Rough figures, taken from calculations and perturbed at random

germanium, complex of a Si_Ge substitution and a Sn_Ge substitution
functional: approximate HSE06
binding energy with the Fermi level at mid-gap: -0.05 eV

SiO2 [P3221], vanadium migration by the interstitial mechanism, α-quartz, charge +2, unpaired electrons: 3
functional: approximate HSE
E_mig along [0 0 1]: 0.92 eV

β-Ga2O3, nearest-neighbour pair of the Ca_Ga substitutional defect and a single Si atom replacing Ga
functional: approximate HSE06
binding energy of the neutral pair: 4.09 eV

3C-SiC, complex of N occupying one C site and a single O atom replacing C at nearest-neighbour separation
functional: approximate HSE06
ε(+2/+1) − E_V: 1.88 eV

wurtzite BeO, complex of B on the Be site and Li on the Be site
functional: approximate HSE06
position of the 0/-2 level above the VBM: 8.35 eV

cubic BN, Ga atom at an interstitial site [+1]
functional: approximate HSE06
kinetic barrier to long-range diffusion (in all three dimensions): 5.21 eV

diamond cubic Si, complex of substitutional In on the Si sublattice and a P atom occupying a Si site
functional: approximate HSE06
binding energy of the complex formed via In_Si(-1) + P_Si(+1) → In_Si–P_Si(0): 1.22 eV

monoclinic HfO2, complex of a La_Hf substitution and a F atom at an interstitial site
functional: approximate HSE06
remark: F_i can rearrange into a lower defect
binding energy (positive if they attract) (La_Hf(-1) + F_i(-1) → La_Hf–F_i(-2)): 0.56 eV

rutile SnO2, In on Sn's site next to Sb on Sn's site
functional: approximate HSE06
transition level above valence band (+1/0): 0.1 eV

wurtzite ZnO, Cu_Zn substitutional defect next to Cl substituting for O
functional: approximate HSE06
+1/0 charge-state transition energy above the VBM: 1.83 eV

wurtzite GaN [P63mc], Ga vacancy beside S substituting for N
functional: approximate HSE06
remark: S_N–v_Ga can rearrange into a lower defect
transition level above valence band (0/-1): 1.44 eV

monoclinic ZrO2, Mg occupying one Zr site in the first coordination shell of a single O vacancy
functional: approximate HSE06
remark: the host may rearrange around Mg_Zr–v_O(+2); the host may rearrange around Mg_Zr(+2)
binding energy for E_F pinned at the host's own trapped hole's level: 0.31 eV

bulk 2H-WS2, C on S's site next to O on S's site
functional: approximate HSE06
remark: C_S–O_S(-1) has its parts in two layers
thermodynamic -1/-2 level above the valence band: 1.45 eV

wurtzite AlN, Li_Al substitutional defect and one H atom in an interstitial position side by side
functional: approximate HSE06
binding energy (attraction positive) for Li_Al(0) + H_i(+1) → Li_Al–H_i(+1): 1.24 eV

diamond (C), Al on C's site next to N on C's site
functional: approximate HSE06
binding energy when E_F lies at the conduction band's bottom: 1.75 eV

rhombohedral LaAlO3 [R-3c], complex of strontium substituting for lanthanum and the aluminum vacancy
functional: approximate HSE06
binding energy (positive if they attract) (Fermi level at mid-gap): -0.22 eV